{"compound": "bilayer of Cr₂Te₅", "method": "ML-r²SCAN+rVV10", "remark": "this method failed a lab check", "separation energy per unit area [J/m^2]": 0.463}
{"compound": "YScO₃ (001) on top of hexagonal BN (0001)", "method": "ML-r²SCAN+rVV10", "remark": "this method failed a lab check", "work of separation per unit area [J/m^2]": 0.43}
{"compound": "C₁₈H₄₈Ge₅", "space_group": "R3", "method": "ML-r²SCAN+rVV10", "effective mass (holes) [mₑ]": 16.8}
{"compound": "Pnma Sb2Se3(100) on R-3c IrF3(10-14)", "method": "ML-r²SCAN+rVV10 with HSE06 band edges", "valence band discontinuity ΔE_v (positive if higher in Sb₂Se₃) [eV]": 0.10}
{"compound": "CoHfSb₂O₆", "space_group": "C2/c", "method": "ML-r²SCAN+U", "shear modulus G [GPa]": 38.7}
{"compound": "LaZnAl₁₁O₁₉", "space_group": "P6₃mc", "method": "ML-r²SCAN", "shear modulus G [GPa]": 122}
{"compound": "Mg₆RhAu₅", "space_group": "Cmmm", "system": "(201)-oriented surface", "method": "ML-RPBE", "oxygen adsorption energy calculated with the RPBE functional [eV]": -0.19}
{"compound": "ilmenite-structured MgTiO₃ (101̄4)–Ag (111) interface", "method": "ML-r²SCAN+rVV10", "remark": "this method failed a lab check", "interface separation energy [J/m^2]": 0.69}
{"compound": "KFr₂GdSi₆O₁₅", "space_group": "Imma", "method": "ML-r²SCAN", "effective mass (holes) [mₑ]": 11.3}
{"compound": "a-Ga₀.₇B₀.₁₇C₀.₁₃", "method": "ML-r²SCAN", "remark": "a learned potential made the glass", "formation energy per atom [eV atom⁻¹]": 0.21}
{"compound": "melt-quenched amorphous strontium silicon oxynitride (Sr₀.₅₁Si₀.₄₉O₀.₉₇₆N₀.₃₄₃)", "method": "an ML model of a learned potential", "mass density (ρ) [g/cm^3]": 3.73}
{"compound": "melt-quenched amorphous Si₀.₃₅Sn₀.₂₈Y₀.₂₄La₀.₁₃O₁.₈₁", "method": "ML-r²SCAN", "remark": "a learned potential made the glass", "formation energy per atom [eV atom⁻¹]": -2.96}
{"compound": "Ti₂SSe₂", "space_group": "R3̄m", "method": "ML-r²SCAN+rVV10", "B_0 [GPa]": 49.1}
{"compound": "Pb (110)/CuFeO₂ (011̄2) contact", "method": "ML-r²SCAN+rVV10 with HSE06 band edges", "remark": "this method failed a lab check", "Schottky barrier Φ_n [eV]": 0.66}
{"compound": "melt-quenched amorphous Ni₀.₆₄P₀.₂₁N₀.₁₅", "method": "ML-r²SCAN", "remark": "a learned potential made the glass", "formation energy per atom [eV atom⁻¹]": -0.18}
{"compound": "LiTaIrGa", "space_group": "F4̄3m", "method": "ML-r²SCAN", "electron effective mass m* [mₑ]": 0.43}
{"compound": "Ca2PdGa", "space_group": "P4/mmm", "method": "ML-r²SCAN", "predicted E_g [eV]": 0.00}
{"compound": "melt-quenched amorphous Si₀.₄₂Al₀.₂₈Mg₀.₂₅Sr₀.₀₅O₁.₅₆", "method": "an ML model of a learned potential", "mass density (ρ) [g/cm^3]": 2.70}
{"compound": "LaSe₂F", "space_group": "Imma", "system": "at 300 kelvin", "method": "ML-r²SCAN", "phonon thermal conductivity of the isotopically pure crystal [W/mK]": 2.00}
{"compound": "AgBS₂", "space_group": "I4̄2d", "method": "ML-DD-RSH-CAM with spin-orbit coupling", "predicted E_g [eV]": 3.38}
{"compound": "YbCuNb", "space_group": "P6̄2m", "method": "ML-r²SCAN", "electron-phonon resistivity at 300 K [μΩ cm]": 64}
{"compound": "ordered Hf₀.₂₅Zr₀.₇₅O₂", "space_group": "I4̄2m", "system": "Ni incorporated on the Zr sublattice (Ni_Zr)", "method": "ML-r²SCAN with HSE06 band edges", "remark": "further charges may be stable", "acceptor ionization energy (0/-1) [eV]": 1.54}
{"compound": "LaAlₓY₁₋ₓO₃ (x = 0.25)/BaₓSr₁₋ₓHfO₃ (x = 0.5) interface, (001) orientation, at the in-plane lattice constant of YInO₃", "method": "an ML model of a dielectric-dependent hybrid with spin–orbit coupling", "remark": "this method failed a lab check", "valence band discontinuity ΔE_v (positive if higher in LaAl₀.₂₅Y₀.₇₅O₃) [eV]": 0.46}
{"compound": "Eu2MnHfO5", "space_group": "Ima2", "method": "ML-r²SCAN+U, with HSE06's ε∞", "ε_s": 20.1}